Estimates, from a fitted model

# ML-estimated energy gap [eV]; ML-estimated melting temperature [K]; ML-estimated formation enthalpy [eV/at.]; ML-estimated linear expansion coefficient [10⁻⁶/K]; ML-estimated modulus of compression [GPa]
In0.21Ga0.79P: 2.2 1473 -0.48 5.3 80
ZnAgPS3: 2.6 1013 -0.49 11.8 46
AgReS3: 0.80 1168 -0.39 10.9 75
ZnCdGeS0.8O3.2: 3.3 1441 -1.59 3.9 80
KSr0.98Ba0.02CO3F: 6.4 1358 -2.64 18.2 49
CuAl0.3Ga0.7Te2 [I-42d]: 1.5 1116 -0.39 9.3 52
SiIrS: 1.4 1747 -0.68 6.6 180
Mn0.299Fe1.9995V0.6665O4: 1.2 1641 -1.92 9.5 150